Crystal  Symmetry  Case  Functional  Adsorption energy ΔE_N calculated with the BEEF-vdW functional [eV]
ZnIrRhZr  F-43m  (210) surface plane  ML-BEEF-vdW, on RPBE's structures  -0.6